Estimated by a model fitted to DFT

Ga2O3(10-11) [R-3c]/BaSnF6(01-12) [R-3] interface by surrogate r2SCAN+rVV10 → work of separation 1.02 J m-2
Pm-3m SmRh(100) on Pnma Cr3C2(001) by surrogate r2SCAN+rVV10 → work of separation 4.33 J m-2